Machine-learning estimates, not calculations

α-quartz silica, vacancy–F complex (V_Si–F_i); ML-predicted HSE06; binding energy Eb (isolated defects minus complex) for (V_Si-F_i)^-1 formed from V_Si^0 + F_i^-1: 1.7 eV
MgO (Fm-3m), Be on Mg's site next to S on O's site; ML-estimated HSE06; binding energy Eb (isolated defects minus complex) for (Be_Mg-S_O)^0 formed from Be_Mg^0 + S_O^0: 1.16 eV
cubic indium phosphide (F-43m, no. 216), Zn–K complex (Zn_In–K_i); ML-predicted HSE06; binding energy Eb (isolated defects minus complex) for n-type limit, EF = Ec: 0.46 eV
wurtzite GaN (P63mc), Mn on Ga's site next to S on N's site; estimated HSE06; binding energy Eb (isolated defects minus complex) for (Mn_Ga-S_N)^0 formed from Mn_Ga^-1 + S_N^+1: 0.85 eV
4H-silicon carbide (P63mc, no. 186), As–Zn complex (As_Si–Zn_C); estimated HSE06; binding energy Eb (isolated defects minus complex) for (As_Si-Zn_C)^+1 formed from As_Si^+1 + Zn_C^0: 0.86 eV
IGZO (P2/m, no. 10), Al–F complex (Al_In–F_i), ordered alloy; ML-predicted HSE06; binding energy Eb (isolated defects minus complex) for (Al_In-F_i)^+1 formed from Al_In^0 + F_i^+1: 0.63 eV
CuAu-I ordered In0.5Ga0.5As (P-4m2, no. 115), Ca–vacancy complex (Ca_In–V_Ga), ordered alloy; ML-HSE06; binding energy Eb (isolated defects minus complex) for (Ca_In-V_Ga)^-2 formed from Ca_In^-1 + V_Ga^-1: 0.08 eV
hexagonal germanium dioxide, P–S complex (P_O–S_O); surrogate HSE06; binding energy Eb (isolated defects minus complex) for (P_O-S_O)^+2 formed from P_O^+1 + S_O^+1: 1.3 eV